Surrogate-model predictions

Within ML-predicted r2SCAN+rVV10, cubic Au(100) on cubic NaF(100) (remark: this method failed a lab check: work of separation) is found to have a W_sep of 0.42 J m⁻².

cubic V₃Si(110) on tetragonal ZrAl₃(001) was studied in ML-predicted r2SCAN+rVV10, where its W_sep equals 3.76 J m⁻².

Within ML-predicted r2SCAN+rVV10, hexagonal NbSi₂(101̄0) on cubic SiC₂N₄(110) (remark: this method failed a lab check: work of separation) is found to have a W_sep of 0.87 J m⁻².

Within ML-predicted r2SCAN+rVV10, monoclinic Pd₇Se₂(001) on cubic ScB₁₂(110) is found to have a W_sep of 3.13 J m⁻².

W(100) [Pm3̄n] on tetragonal HfSiS(001) was studied in ML-predicted r2SCAN+rVV10, where its W_sep equals 2.53 J m⁻².

orthorhombic PtGe(001) on orthorhombic SiSe₂(010) was studied in ML-predicted r2SCAN+rVV10 (remark: this method failed a lab check: work of separation), where its W_sep equals 0.35 J m⁻².

orthorhombic NiGe(101) on tetragonal CrO₂(110) was studied in ML-predicted r2SCAN+rVV10, where its W_sep equals 1.55 J m⁻².

hexagonal Ti(0001) on orthorhombic TaB(001) was studied in ML-predicted r2SCAN+rVV10, where its W_sep equals 5.39 J m⁻².

Within ML-predicted r2SCAN+rVV10, cubic LiH(100) on tetragonal AlInAs₂(001) [zincblende (100)] is found to have a W_sep of 0.54 J m⁻².

F-43m NiMnSb(111) on Fm-3m NaBr(110) was studied in ML-predicted r2SCAN+rVV10 (remark: this method failed a lab check: work of separation), where its W_sep equals 0.63 J m⁻².

Within ML-predicted r2SCAN+rVV10, cubic Al(110) on hexagonal CaIn₂P₂(0001) (remark: this method failed a lab check: work of separation) is found to have a W_sep of 1.58 J m⁻².

Fm-3m Al(111) on Pnnm In4Se3(010) was studied in ML-predicted r2SCAN+rVV10 (remark: this method failed a lab check: work of separation), where its W_sep equals 0.41 J m⁻².

Within ML-predicted r2SCAN+rVV10, tetragonal CrO₂(110) on cubic KMgF₃(110) (remark: this method failed a lab check: work of separation) is found to have a W_sep of 0.43 J m⁻².

orthorhombic CuSe₂(001) on rhombohedral Sr₂NBr(101̄1) was studied in ML-predicted r2SCAN+rVV10 (remark: this method failed a lab check: work of separation), where its W_sep equals 1.19 J m⁻².

Within ML-predicted r2SCAN+rVV10, W(110) [Im3̄m] on orthorhombic FeP₂(101) (remark: this method failed a lab check: work of separation) is found to have a W_sep of 4.43 J m⁻².

Within ML-predicted r2SCAN+rVV10, rhombohedral Tl₂O(0001) on cubic PbTe(100) is found to have a W_sep of 0.4 J m⁻².

cubic Nb(110) on orthorhombic PtGe₂(101) was studied in ML-predicted r2SCAN+rVV10, where its W_sep equals 3.58 J m⁻².

Within ML-predicted r2SCAN+rVV10, trigonal AgScSe₂(0001) on tetragonal TeO₂(110) is found to have a W_sep of 0.62 J m⁻².

Within ML-predicted r2SCAN+rVV10, cubic ScPt(111) on hexagonal Zr₅Al₃C(0001) is found to have a W_sep of 4.08 J m⁻².

Within ML-predicted r2SCAN+rVV10, the Mg(0001)–Sr-terminated SrHfO₃(010) interface (remark: this method failed a lab check: a work of adhesion's change between two substrates) is found to have a W_sep of 0.73 J m⁻².

orthorhombic MgGeN₂(100) on triclinic HfZrO₄(101) [baddeleyite (-101)] was studied in ML-predicted r2SCAN+rVV10, where its W_sep equals 2.24 J m⁻².

hexagonal Re(101̄0) on orthorhombic Mo₂C(111) was studied in ML-predicted r2SCAN+rVV10, where its W_sep equals 4.73 J m⁻².

hexagonal Zr₃Al₃C₅(0001) on cubic Mo(110) was studied in ML-predicted r2SCAN+rVV10, where its W_sep equals 3.31 J m⁻².

cubic PtSn₂(110) on cubic Mg₂Si(110) was studied in ML-predicted r2SCAN+rVV10 (remark: this method failed a lab check: work of separation), where its W_sep equals 1.76 J m⁻².

cubic TiRu(110) on cubic MgPd(111) was studied in ML-predicted r2SCAN+rVV10, where its W_sep equals 3.38 J m⁻².

Within ML-predicted r2SCAN+rVV10, orthorhombic PtGe₂(110) on orthorhombic LaLuO₃(100) (remark: this method failed a lab check: work of separation) is found to have a W_sep of 1.21 J m⁻².

Within ML-predicted r2SCAN+rVV10, P-6m2 WN(10-10) on C2/c CaAl4O7(100) (remark: this method failed a lab check: work of separation) is found to have a W_sep of 0.92 J m⁻².

Within ML-predicted r2SCAN+rVV10, P-31m PbSb2O6(11-20) on Pnma SrCaSn(100) is found to have a W_sep of 2.32 J m⁻².

Within ML-predicted r2SCAN+rVV10, cubic Co(111) on rhombohedral Sr₂NI(101̄4) (remark: this method failed a lab check: work of separation) is found to have a W_sep of 0.93 J m⁻².

Within ML-predicted r2SCAN+rVV10, cubic HfRu(100) on cubic Ir(110) is found to have a W_sep of 6.02 J m⁻².

Fm-3m ZrC(100) on P63/mcm Ti5Si3(10-10) was studied in ML-predicted r2SCAN+rVV10, where its W_sep equals 3.09 J m⁻².

I4/mcm TiSb2(101) on P-3m1 BaMg2As2(10-11) was studied in ML-predicted r2SCAN+rVV10 (remark: this method failed a lab check: work of separation), where its W_sep equals 0.71 J m⁻².